Estimates for ideal, clean interfaces

According to ML-estimated r2SCAN+rVV10, an InP (100)/BaZnOS (010) stack has a separation work of 0.54 J m⁻².
At the ML-estimated r2SCAN+rVV10 level, an Ag2SeO4 (001)/InN (10-10) stack shows a separation work of 1.22 J m⁻².